Rough figures, taken from calculations and perturbed at random.

Applied to C on Al's site in alpha-Al2O3 (R-3c) (remark: the host may rearrange around C_Al(-3)), approximate DFT (r2SCAN) gives the transition level above valence band (-1/-3) as about 5.38 eV.
As for Cl on O's site next to Nb on Zr's site in monoclinic ZrO2 (P21/c), the transition level above valence band (0/-1) with approximate DFT (r2SCAN) comes out at 4.1 eV.
In the approximate hybrid DFT (HSE06) description of a zinc–indium defect pair (Zn_Ga–In_Ga) in β-gallium oxide (No. 12), the transition level above valence band (+1/0) is about 0.3 eV.
Within the approximate hybrid DFT (HSE06) approximation, the transition level above valence band (0/-1) for Fe on Al's site in wurtzite AlN (P63mc) takes the value about 3.01 eV.
The approximate hybrid DFT (HSE06) functional places the transition level above valence band (+2/+1) for Al on Sc's site next to a vacancy of O in cubic Sc2O3 (Ia-3) at 4.49 eV.
Using approximate DFT (r2SCAN), we find that the transition level above valence band (+2/+1) for an oxygen–lanthanum divacancy (Va_O–Va_La) in rhombohedral lanthanum aluminate is 0.1 eV.
The approximate PBE0 prediction for the transition level above valence band (+2/+1) of an oxygen–gallium defect pair (O_i–Ga_In) in cubic indium oxide is about 1.0 eV.
In approximate DFT (r2SCAN), the transition level above valence band (+2/0) associated with Sn on In's site next to interstitial H in zinc-blende InP (F-43m) is about 0.67 eV.
If approximate PBE0 is used for Zr on Hf's site next to a vacancy of O in HfO2 (Pca21), the resulting transition level above valence band (+1/0) is about 4.4 eV.
As for Cl on Te's site next to Ga on Cd's site in zinc-blende CdTe (F-43m), the transition level above valence band (+2/0) with approximate hybrid DFT (HSE06) comes out at 1.27 eV.
For a silicon–oxygen defect pair (Si_N–O_N) in beta-silicon nitride, we find the approximate DFT (r2SCAN) transition level above valence band (-1/-2) to be about 3.55 eV.
Our approximate DFT (r2SCAN) estimate of the transition level above valence band (+4/+3) for carbon at the oxygen position (C_O) in monoclinic HZO (No. 7, ordered alloy phase) (remark: the host may rearrange around C_O(+4)) is 1.58 eV.
At the approximate hybrid DFT (HSE06) level, the transition level above valence band (-2/-3) for the nitrogen–vacancy pair (Va_Ge–N_Ge) in diamond-cubic germanium (No. 227) is 0.29 eV.
The approximate hybrid DFT (HSE06) value of the transition level above valence band (+1/0) for O vacancy in hexagonal La2O3 (P-3m1) is about 4.08 eV.
